Crystal; Symmetry; Method; Remark; Result
a-Si0.72Ta0.28O2.14; -; an ML model of a learned potential; -; mass density 3.54 g/cc
W16Li14BN6Cs; R3m; ML-r2SCAN+rVV10; -; B_0 91 GPa
stack of two TaPd2S3 monolayers; -; ML-r2SCAN+rVV10; this method failed a lab check; interlayer separation energy 0.384 J m-2
Zn0.0625Mg0.9375S0.4375Te0.5625/InAsP (93.75% P) heterostructure on In0.75Ga0.25As(001); -; ML-HSE06 + spin-orbit coupling; this method failed a lab check; valence-band offset (Zn0.0625Mg0.9375S0.4375Te0.5625 minus InAs0.0625P0.9375) -0.43 eV